Machine-learning estimates for materials that may not exist.

Q: What does ML-DFT (r2SCAN) give for a neutral N vacancy in CdTi3N2 (R-3m) (N-rich)?
A: The formation energy is 4.14 eV.

Task: estimate the ML-r²SCAN+U result for the (010) surface plane of Ni<sub>2</sub>FeO<sub>2</sub>(BO<sub>3</sub>) ludwigite (from the bulk band edges).
Answer: ionization energy 5.95 eV

Q: What does ML-r²SCAN+rVV10 give for the ZrTe<sub>2</sub>–single-layer SnS interface?
A: The unrelaxed work of separation is 0.31 J/m².

Q: What does ML-r²SCAN+U+rVV10 give for Cl7 Fe2 Fr1 (P-1)?
A: The formation energy is -1.30 eV per atom.

Task: estimate the ML-DFT (r2SCAN) result for an amorphous SiO<sub>2</sub>/HfO<sub>2</sub> gate stack with PbO_x dipole layer (remark: a learned potential made the glass; this method failed a lab check; the HfO2 is largely crystalline).
Answer: threshold shift -0.914 V

Task: estimate the ML-DFT (r2SCAN) result for Bi1 In1 Te1 (Pnma).
Answer: electronic permittivity by r2SCAN 14.6

Task: estimate the ML-r²SCAN+rVV10 result for amorphous bismuth-carbon-hydrogen (24 at.% Bi, 51 at.% C and 25 at.% H, ρ = 2.301 g/cm³) (remark: a learned potential made the glass).
Answer: formation energy 0.25 eV/atom

Task: estimate the ML-r²SCAN+rVV10 result for cubic antiperovskite Ca<sub>3</sub>PN (110) covered by orthorhombic GeF<sub>2</sub> (011) (remark: this method failed a lab check).
Answer: work of separation 1.77 J/m²

Q: What does ML-r²SCAN+rVV10 give for tetragonal AlGaAs<sub>2</sub> (100) [zincblende (110)] covered by C15 LuIr<sub>2</sub> (111) (remark: this method failed a lab check)?
A: The work of separation is 2.63 J/m².

Q: What does ML-DFT (r2SCAN) give for C2 In1 O6 Tl1 (C2/c)?
A: The shear modulus is 23.9 GPa.

Task: estimate the ML-r²SCAN+rVV10 on a learned potential's paths result for antimony diffusion via vacancies in Fe1 La1 Sb2 (Pmma) (path: the easiest).
Answer: migration barrier 0.83 eV

Task: estimate the ML-r²SCAN+rVV10 result for the C–O antisite pair in C1 Nb2 O2 (P-3m1) (charge: 0).
Answer: energy to exchange two nearby atoms 2.49 eV

Task: estimate the ML-r²SCAN with HSE06 band edges result for a chromium antisite on the sodium site in Cr2 Na2 Se6 U1 (C2/m) (under the most favorable growth conditions for the defect) (remark: further charges may be stable).
Answer: formation energy with Fermi level in mid gap 0.52 eV

Q: What does ML-r²SCAN+rVV10 give for a-Ti–La–O (27.9 at.% Ti, 6.5 at.% La and 65.6 at.% O) (remark: a learned potential made the glass)?
A: The formation energy is -3.44 eV/atom.

Task: estimate the ML-DFT (r2SCAN) result for the Ga–Ir antisite pair in Ga1 Ir1 Mg1 (I2<sub>1</sub>2<sub>1</sub>2<sub>1</sub>) (charge: 0).
Answer: energy to exchange two nearby atoms 1.52 eV

Task: estimate the ML-hybrid DFT (HSE06) result for a-Mg–Ge–Y–O (17.7 at.% Mg, 16.9 at.% Ge, 5.6 at.% Y and 59.8 at.% O) (remark: a learned potential made the glass).
Answer: predicted gap with tail states 4.74 eV

Q: What does ML-DFT (r2SCAN) give for HfSc on top of a-HfO<sub>2</sub>, interfacial oxygen 7 nm⁻² (remark: a learned potential made the glass)?
A: The unrelaxed work of separation is 3.39 J/m².

Task: estimate the ML-r²SCAN+D3 result for a-GaGeSiS (atomic ratio Ga:Ge:Si:S = 17:5:28:50) (remark: a learned potential made the glass).
Answer: predicted gap without tail states 1.97 eV

Task: estimate the ML-r²SCAN+U result for B1 Ca2 Ga1 O13 W3 (P4mm).
Answer: electron effective mass 2.08 electron masses

Task: estimate the ML-DFT (r2SCAN) result for Mg1 Nb4 Sn2 (Fmm2).
Answer: formation energy -0.14 eV per atom

Task: estimate the ML-DFT (r2SCAN) result for Cd1 I12 Mg3 Na4 (C2/c).
Answer: predicted band gap 3.04 eV

Q: What does ML-r²SCAN with HSE06 band edges give for O-terminated diamond (111) with a V<sub>3</sub>Sn overlayer (remark: this method failed a lab check)?
A: The electron barrier is 3.20 eV.

Q: What does ML-hybrid DFT (HSE06) give for the (210) surface of GaTa3O9 (Pmc21) (from the bulk band edges)?
A: The ionization energy is 8.80 eV.

Q: What does ML-DFT (r2SCAN) give for the (216) surface of Lu6Ti7Sn6O35 (Pnma)?
A: The surface energy is 1.30 J/m².